Surrogate-model predictions

{"compound": "trigonal PtSe2(0001) grown on hexagonal Si3N4(0001)", "method": "ML-predicted r2SCAN+rVV10", "remark": "this method failed a lab check: work of separation", "work of separation [J/m²]": 0.75}